{"formula": "Be3 Cd1 Mg1 Na5 P5", "sg": "P1", "case": "temperature: 300", "xc": "ML-r²SCAN", "isotopically pure average lattice thermal conductivity at 300 K (r2SCAN, BTE) [W/mK]": 2.04}
{"formula": "Mo1 Rh1", "sg": "Pmma", "case": "(013) face", "xc": "ML-r²SCAN", "γ_surf [J m-2]": 2.71}
{"formula": "Tl(10-10)–1L-WSSe (Se side down) interface", "xc": "ML-r2SCAN+rVV10 with HSE06 band edges", "remark": "this method failed a lab check", "electron injection barrier [eV]": 0.59}
{"formula": "amorphous Ta59Al35Bi6 oxide", "xc": "ML-r2SCAN+rVV10", "remark": "a learned potential made the glass", "mass density [g cm⁻³]": 6.55}
{"formula": "Lu2Zr2N3", "sg": "C2/m", "case": "(31-1) surface", "xc": "ML-RPBE", "H adsorption energy (RPBE) [eV]": -0.77}
{"formula": "C20H14CdN10", "sg": "P-1", "xc": "ML-r2SCAN+rVV10", "electron effective mass [m₀]": 8.4}
{"formula": "Ni3 Sb3 Sc1 Y2", "sg": "F-43m", "xc": "ML-HSE06", "predicted band gap [eV]": 0.46}
{"formula": "stannite-type copper magnesium tin sulfide", "case": "W_Sn defect, under the most favorable growth conditions for the defect", "xc": "ML-r2SCAN with HSE06 band edges", "remark": "further charges may be stable", "formation energy ΔE_f with the Fermi level at the center of the bandgap [eV]": 1.69}